Learned estimates of DFT results for possibly hypothetical materials.

| crystal | symmetry | case | functional | remark | result |
|---|---|---|---|---|---|
| amorphous Si68P18Y14 | - | - | ML-r2SCAN | a learned potential made the glass; the modulus is about 15% above a fully relaxed glass's | modulus of elasticity 87 GPa |
| BeTe(110) covered by VSn<sub>2</sub> | - | - | ML-r2SCAN | - | γ<sub>int</sub> 0.75 J/m2 |
| fcc Zn | - | dilute Si impurity | ML-r2SCAN | - | heat of solution ΔH<sub>sol</sub> from the pure element 0.87 eV |
| monoclinic CaNi<sub>3</sub>Mo<sub>8</sub>O<sub>28</sub> | P2<sub>1</sub> | - | ML-r2SCAN | - | B<sub>0</sub> 42.6 GPa |
| MnIr(101)/Lu<sub>2</sub>Si<sub>2</sub>O<sub>7</sub>(010) contact, fit 2 | - | - | ML-r2SCAN+rVV10 with HSE06 band edges | this method failed a lab check | electron barrier height 3.01 eV |
| monoclinic SrGeO<sub>2</sub> | Cc | - | ML-HSE06 | - | electronic part of the relative permittivity (ε<sub>el</sub>) 3.97 |
| Ti<sub>3</sub>Al(0001)/Ca<sub>2</sub>Ge(011) | - | - | ML-r2SCAN+rVV10 | this method failed a lab check | W<sub>sep</sub> 1.87 J/m2 |
| triclinic Tb<sub>12</sub>Zr<sub>4</sub>Ga<sub>6</sub>B<sub>9</sub>C<sub>23</sub> | P1 | - | ML-r2SCAN | - | electron-phonon resistivity at 300 K 44.4 μΩ·cm |
| a-Si-Zr-O-N (cation ratio Si:Zr = 91:9, N/(N+O) = 0.4) | - | - | ML-r2SCAN | a learned potential made the glass | low-frequency dielectric constant 6.73 |
| Mn2Ru(CSe)6 | P-31m | - | ML-r2SCAN | - | hole effective mass m<sub>h</sub>* 1.43 m₀ |
| hexagonal K<sub>3</sub>Sr<sub>3</sub>AlP<sub>4</sub> | P6<sub>3</sub>mc | - | ML-r2SCAN | - | electronic contribution to the dielectric constant from r2SCAN 5.81 |
| monoclinic NbCrSbMo<sub>3</sub>C<sub>2</sub> | C2 | - | ML-r2SCAN | - | unscreened plasma frequency 2.53 eV |